{"formula": "KCa₄Sb₂As", "sg": "P4/mmm, No. 123", "xc": "ML-r2SCAN+rVV10", "predicted lowest direct energy gap with spin–orbit effects [eV]": 1.43}
{"formula": "Ba₄Si₃Ge₅", "sg": "P-6m2, No. 187", "xc": "ML-r2SCAN meta-GGA", "imaginary part of the interband dielectric function at 3 eV": 13.3}
{"formula": "La₁₈Ga₆Cu₃SiNi₃", "sg": "P-3m1, No. 164", "xc": "ML-r2SCAN meta-GGA", "cohesive energy [eV atom⁻¹]": 4.19}
{"formula": "CoPtPd₂", "sg": "P-6m2, No. 187", "xc": "ML-r2SCAN meta-GGA", "largest atom-resolved magnetic moment [μ_B]": 2.31}
{"formula": "Hf8In", "sg": "I4/mmm", "xc": "ML-r2SCAN meta-GGA", "RMS Fermi velocity [×10⁵ m/s]": 2.74}
{"formula": "Sr₇Cd₂Br₁₈", "sg": "P1, No. 1", "xc": "ML-r2SCAN+rVV10 shifted to the HSE06 gap", "optical anisotropy Δn (589 nm)": 0.0094}
{"formula": "LiZn(SeO₄)F(001) slab", "sg": "Pnma, No. 62", "case": "from the bulk band edges", "xc": "ML-r2SCAN meta-GGA", "CBM depth below vacuum [eV]": 4.42}
{"formula": "MgInO(BiO₃)", "sg": "Cmce, No. 64", "case": "at T = 300 K", "xc": "ML-r2SCAN meta-GGA", "constant-volume volumetric heat capacity ρc_v [MJ/(m³ K)]": 2.42}